These calculated values have been blurred a little, so none is exact

| Formula | Symmetry | System | Theory | Remark | Result |
|---|---|---|---|---|---|
| 2H-MoS2 | - | nearest-neighbor pair of a vacant Mo site and substitutional C on the S sublattice | approximate HSE06 | C_S–v_Mo can rearrange into a lower defect | fixed-charge binding energy for C_S(0) + v_Mo(-1) → C_S–v_Mo(-1) 1.62 eV |
| monoclinic HfO2 | - | F at an O site next to substitutional Mg on the Hf sublattice | approximate HSE06 | - | neutral binding energy 4.49 eV |
| zircon, ZrSiO4 | - | 1NN complex of a vacancy left by a missing Zr atom with P substituting for Si | approximate HSE06 | the host may rearrange around P_Si–v_Zr(+1); P_Si–v_Zr can rearrange into a lower defect; the host may rearrange around v_Zr(0) | complex binding energy, P_Si(+1) + v_Zr(0) → P_Si–v_Zr(+1) 0.9 eV |
| cuprite (Cu2O) | - | complex of the O vacancy and a vacancy on the O sublattice at nearest-neighbour separation | approximate HSE06 | - | binding energy (positive if they attract) (Fermi level at mid-gap) 0.48 eV |
| zinc-blende GaAs | - | N on As's site next to Te on As's site | approximate HSE06 | - | binding energy (Fermi level at mid-gap) 0.27 eV |
| rutile GeO2 | - | Ga at a site normally held by Ge with a vacant O site as its nearest neighbour | approximate HSE06 | - | Fermi-level-dependent binding energy at the conduction band's bottom 0.15 eV |
| diamond cubic Si | Fd-3m | Ge on Si's site next to In on Si's site | approximate HSE06 | Ge_Si–In_Si(0) may not be converged | binding energy with pair and constituents neutral 0.39 eV |
| beta-Ga2O3 | C2/m | Al_Ga-Si_Ga complex | approximate HSE06 | - | binding energy evaluated at the host's own trapped hole's level -0.14 eV |